Estimated by a model fitted to DFT

{"formula": "polar orthorhombic HfO2", "sg": "Pca21, #29", "case": "Br_i migration, +3 charge state", "xc": "ML-predicted DFT-HSE06", "migration barrier [eV]": 1.78}
{"formula": "MgO", "sg": "Fm-3m", "case": "Fe migration by the interstitial mechanism, rock-salt, charge +3", "xc": "surrogate DFT-r2SCAN", "migration barrier [eV]": 0.88}